All results below come from a machine-learned surrogate that estimates what the named method would give; none is a calculation or measurement. Some random noise has been added.

The ML-r2SCAN+rVV10 value of the relaxed separation work (lower of the values for leaving the impurity on the film or on the substrate) for Pb(001) on RhSi(110) (FeSi structure) with H at 1.44 monolayer coverage trapped beneath the film (remark: this method has passed no lab check, and failed one on pairs that react) is 0.6 J/m².
Q: What is the ML-HSE06 association energy (energy released on pairing, with all species neutral) for P on the Ge sublattice and La at a site normally held by Si on neighbouring sites in SiGe, ordered as zinc blende (the real alloy is random)? A: 2.1 eV.
For a complex of As occupying one O site and H on the O sublattice at nearest-neighbour separation in tetragonal SrTiO3, the neutral complex binding energy at the ML-HSE06 level of theory is about 0.7 eV.
Our ML-HSE06 estimate of the binding energy for the Au interstitial as a nearest neighbour of interstitial Au in SiGe, ordered as zinc blende (the real alloy is random) (remark: all defects neutral) is 1.24 eV.
If you need the pair binding energy for the first-neighbour pair formed by an interstitial Zn atom and the In-on-Si substitution in SiGe (F-43m) (remark: all defects neutral), ML-HSE06 gives 1.3 eV.
Modelling the nearest-neighbour configuration of W substituting for Ge and an extra Zr atom between lattice sites in SiGe, ordered as zinc blende (the real alloy is random) (remark: all defects neutral) with ML-HSE06, one finds that the defect-defect binding energy is 1.9 eV.
The ML-r2SCAN number for the energy of segregation (dopant at the optimal interface site minus dopant in the semiconductor) of the Pd interstitial at the plane of contact between Nb2Se and Si(001) (remark: an idealized interface) is -1.0 eV.
As for a single Li interstitial trapped by a vacancy whose nearest neighbours include four Al in Ge (Fd-3m), the attachment energy (one extra neutral interstitial joining a neutral cluster, positive if bound) with ML-HSE06 comes out at 0.9 eV.
This section concerns a single C interstitial trapped by the vacancy-dopant cluster P3V in germanium, whose interstitial binding energy (relative to the existing neutral cluster and a distant neutral interstitial, positive if bound) in ML-HSE06 is 2.49 eV.
ML-HSE06 predicts the defect-pair binding energy for HfO2 (Pca21) containing Te on the O sublattice and an extra Ru atom between lattice sites as nearest neighbours (remark: all defects neutral) to be about 0.6 eV.
Here the bulk-to-interface segregation energy for an interface between ScAg (relaxed from COD 1509537) and SiGe(001) containing Li at an interstitial site (remark: an idealized interface) is given by ML-r2SCAN as about -1.3 eV.
The ML-HSE06 functional places the pairing energy (isolated neutral defects minus neutral pair, positive if bound) for one C atom in an interstitial position immediately neighbouring Sr occupying one Si site in SiGe at 0.9 eV.
The pair binding energy (energy of the isolated neutral defects minus that of the neutral pair) for the nearest-neighbour pair of interstitial W and the P-on-Te substitution in ZnTe (F-43m), according to ML-HSE06, is 2.2 eV.
In this work, the work of separation (relaxed separated slabs minus the joined interface, per unit area, with the impurity on its preferred side) for the Mg(0001)-on-B-ended ScB2(11-21) (aluminium diboride structure) interface carrying 4.0e14 atoms/cm² of O (remark: this method has passed no lab check, and failed one on pairs that react) at the ML-r2SCAN+rVV10 level is 2.74 J/m².
